crystal; space group; theory; predicted band gap [eV]
Rb2RhTaO6; Fm-3m, #225; ML-hybrid DFT (HSE06); 0.19
Ir2SiO7; R-3m, #166; ML-hybrid DFT (HSE06); 0.00
Zn9Co2Ge3As4O24; Amm2, #38; ML-hybrid DFT (HSE06); 3.21
Cs2CoCl4F2; P2_1, #4; ML-hybrid DFT (HSE06); 1.71
ZnHfV2O6; P1; ML-hybrid DFT (HSE06); 2.86
V2Fe21B6; Fm-3m; ML-hybrid DFT (HSE06); 0.00
BiIF2; Pmn2_1, #31; ML-hybrid DFT (HSE06); 2.86
Pa(IO3)(SO4); P2_1/c, #14; ML-DD-r²SCANH with spin-orbit coupling; 5.43
BaGe2Br6; P2/m, #10; ML-GW (G₀W₀@HSE06); 4.23
SrCaCdBiAs; Cmc2_1, #36; ML-hybrid DFT (HSE06); 0.76
Na2TlHf6N9; P-31m, #162; ML-DD-r²SCANH with spin-orbit coupling; 2.30
YZr2Ir3; P4/mmm, #123; ML-hybrid DFT (HSE06); 0.00